Estimated by a model fitted to DFT

formula; symmetry; case; functional; remark; result
bulk hexagonal BN; -; phosphorus on the nitrogen site paired with a copper interstitial; ML-HSE06; -; neutral complex dissociation energy 1.46 eV
α-GaN; -; Na at a Ga site next to a H_i interstitial; ML-HSE06; -; fixed-charge binding energy for Na_Ga(-1) + H_i(+1) → Na_Ga–H_i(0) 1.82 eV
ZnTe; F-43m; Lu interstitial [+1], zinc-blende; estimated r2SCAN; -; migration barrier 1.34 eV
wurtzite ZnO; P63mc; Cd-on-Zn substitution immediately neighbouring one N atom in an interstitial position; surrogate HSE06; shallow levels aren't counted; transition level for 0/-1 relative to the VBM 1.87 eV
zinc-blende CdTe; -; La on Cd's site next to Li on Cd's site; ML-estimated HSE06; -; complex binding energy with E_F at mid-gap 0.35 eV
cubic BAs; F-43m; single O interstitial in the first coordination shell of a single Ba atom replacing B; estimated HSE06; shallow levels aren't counted; location of ε(+1/0) above the valence band edge 0.69 eV
zinc-blende InP; F-43m; Ni_In-Zr_In pair; ML-predicted HSE06; -; Fermi-level-dependent binding energy at mid-gap 0.26 eV
α-quartz SiO2; -; Br_O-O_i pair; estimated HSE06; -; reaction energy gain for Br_O(+1) + O_i(0) → Br_O–O_i(+1) 0.45 eV
C; Fd-3m; As on C's site next to interstitial Cl; ML-estimated HSE06; -; pair binding energy (As_C(+1) + Cl_i(+1) → As_C–Cl_i(+2)) -1.17 eV
C-type Y2O3; -; As on Y's site next to Zn on Y's site; ML-HSE06; -; complex binding energy for total charge -3 0.09 eV
β-Ga2O3; -; substitutional Y on the Ga sublattice next to interstitial F; ML-estimated HSE06; -; complex binding energy with E_F at the host's own trapped hole's level 0.5 eV
hexagonal GeO2; -; substitutional fluorine on the oxygen sublattice paired with a Lu_Ge substitution; ML-HSE06; shallow levels aren't counted; E_C − ε(+1/0) 4.33 eV
4H-SiC; -; As on Si's site next to interstitial Na; ML-estimated HSE06; shallow levels aren't counted; +2/0 charge-state transition energy above the VBM 2.74 eV
silicon; -; S in place of one Si atom next to a Mn interstitial; ML-estimated HSE06; -; binding energy with the Fermi level at the valence band's top -0.17 eV
MgO; -; As atom at an interstitial site with charge +1, rock-salt; ML-r2SCAN; -; kinetic barrier to long-range diffusion 1 eV
anatase TiO2; I41/amd; nearest-neighbour pair of one Mg atom in place of a host Ti atom and F substituting for O; surrogate HSE06; shallow levels aren't counted; +2/+1 thermodynamic level (from VBM) 0.67 eV
SiGe, ordered as zinc blende (the real alloy is random); -; Sb at a Si site next to interstitial K; ML-HSE06; shallow levels aren't counted; transition level for +2/0 relative to the VBM 0.94 eV
Ge; Fd-3m; hafnium migration by the interstitial mechanism, diamond-cubic, charge +1; ML-estimated r2SCAN; -; energy barrier for diffusion (excluding formation) 1.86 eV
monoclinic HfO2; P21/c; Hf on O's site next to a vacancy of Hf; ML-predicted HSE06; -; fixed-charge binding energy for Hf_O(+4) + v_Hf(-4) → Hf_O–v_Hf(0) 6.29 eV
wurtzite AlN; -; single Fe atom replacing Al next to Fe substituting for Al; ML-HSE06; shallow levels aren't counted; transition level below conduction band (-1/-2) 1.61 eV
ceria (CeO2); Fm-3m; Ca_Ce substitution next to a beryllium interstitial; ML-HSE06; -; charge-conserving binding energy for Ca_Ce(-2) + Be_i(0) → Ca_Ce–Be_i(-2) 0.47 eV
β-Si3N4; -; nearest-neighbor pair of a vacancy on the nitrogen site and a tin atom occupying a silicon site; ML-predicted HSE06; shallow levels aren't counted; ε(+1/0) above the valence band maximum 2.56 eV
Cu2O; Pn-3m; complex of cadmium in place of one copper atom and a niobium atom occupying a copper site; ML-predicted HSE06; -; E_B (neutral) 0.55 eV
2H-tungsten(IV) selenide; -; W-site Mg paired with a vanadium interstitial; ML-predicted HSE06; -; binding energy for Mg_{W}^2- + vanadium_{i}^2+ → (Mg_{W}-vanadium_{i})^0 (energy cost of separating the pair) 2.02 eV